Estimates only: a machine-learned model predicted what each named method would give, and no value below is a calculation or measurement. Some random noise has been added.

The ML-estimated r2SCAN+rVV10 functional places the relaxed work of separation for an overlayer of In(101) on Hf-ended SrHfO3(101) (orthorhombic perovskite structure) with B at 1.21 monolayer coverage at the buried interface (remark: this method failed a lab check: a work of adhesion's change between two substrates) at about 1.09 J/m².
Density functional theory with ML-estimated r2SCAN+rVV10 puts the work of adhesion (energy per area to part the interface into relaxed surfaces, leaving the impurity where the energy is lower) for W(110) on Ti5Si3(10-10) (Mn5Si3 structure) with a sheet density of 4.6e14 C atoms per cm² trapped beneath the film (remark: this method has passed no lab check, and failed one on pairs that react) at 5.0 J/m².
Going by ML-estimated r2SCAN, the work of adhesion (energy per area to part the interface into relaxed surfaces, leaving the impurity where the energy is lower) for Ag(111) on Ta-ended TaN(10-11) (tungsten carbide structure) with 5.3 atoms of O per square nanometre trapped beneath the film (remark: not checked against measurements) should be 0.7 J/m².
We consider Au(111) bonded to Re-ended ReB2(0001) (rhenium diboride structure) with Si impurities at 5.9e14 cm⁻² in between (remark: this method has passed no lab check, and failed one on pairs that react), for which the ML-estimated r2SCAN+rVV10 work of separation is about 2.76 J/m².
The ML-estimated r2SCAN data give the work of separation for the interface between Mo(110) and Ru-ended RuSi(111) (caesium chloride structure) containing a sheet density of 5.1e14 Cr atoms per cm² (remark: not checked against measurements) as about 4.3 J/m².
Going by ML-estimated r2SCAN, the interfacial work of separation (both surfaces relaxed, impurity retained by the one that binds it more strongly) for an interface holding C at 11.2 atoms per nm² between Ni(111) and Al2O3(11-20) (corundum structure) (remark: not checked against measurements) should be 0.02 J/m².
The ML-estimated r2SCAN number for the separation energy per unit area (after relaxation, impurity kept on the side that minimizes the energy) of the Re(0001)/molybdenum disilicide-type MoSi2(001) junction incorporating 4.2 atoms/nm² of F (remark: not checked against measurements) is about 1.6 J/m².
Note on the Cr(110)/MgO(110) (rock salt structure) stack with 5.4 atoms of Cl per square nanometre between the layers (remark: this method failed a lab check: a work of adhesion's change between two substrates): relaxed separation work with ML-estimated r2SCAN+rVV10 is 0.65 J/m2.
Going by ML-estimated r2SCAN+rVV10, the separation energy per unit area (after relaxation, impurity kept on the side that minimizes the energy) for Au(001) on Al-ended Nb2AlC(0001) (211 MAX structure) with 4.0 S atoms per square nanometre between them (remark: this method has passed no lab check, and failed one on pairs that react) should be 1.98 J/m².
At the ML-estimated r2SCAN level, the work of separation for the interface between Be(0001) and aluminium diboride-type YB2(10-11) containing O at 0.11 monolayer coverage (remark: not checked against measurements) is 1.5 J/m2.
The ML-estimated r2SCAN value of the work of separation after relaxation for SrHfO3(001) (orthorhombic perovskite structure) coated with RuAl(110), with Zr at a coverage of 0.38 ML at the boundary (remark: not checked against measurements) is 1.28 J/m².
Modelling the Ir(001)/anti-CdI2-type Nb2C(01-11) stack with 10.2 atoms/nm² of P between the layers (remark: this method has passed no lab check, and failed one on pairs that react) with ML-estimated r2SCAN+rVV10, one finds that the relaxed separation work is 2.6 J/m2.
Going by ML-estimated r2SCAN+rVV10, the relaxed separation work for an interface holding 10.2 atoms of O per square nanometre between Cu(111) and TaSi2(0001) (C40 structure) (remark: this method has passed no lab check, and failed one on pairs that react) should be 1.0 J/m².
For a film of Ru(0001) on TaB(111) (CrB structure) with 8.2 atoms/nm² of F at the interface (remark: not checked against measurements), the ML-estimated r2SCAN relaxed interfacial work of separation is 0.6 J/m².
Method: ML-estimated r2SCAN+rVV10; property: interfacial work of separation; structure: the TiAl(101)/Ti-ended Ti5Si3(10-11) (Mn5Si3 structure) junction incorporating N at an areal density of 9.8 nm^-2 (remark: this method has passed no lab check, and failed one on pairs that react); value: 2.93 J/m2.
The ML-estimated r2SCAN number for the film-substrate work of separation (including relaxation, with the impurity remaining on the surface where it is more stable) of Ir(111) in contact with Sr-ended orthorhombic perovskite-type SrHfO3(010) across an interface containing Ti at 1/4 monolayer coverage (remark: not checked against measurements) is 1.9 J/m2.
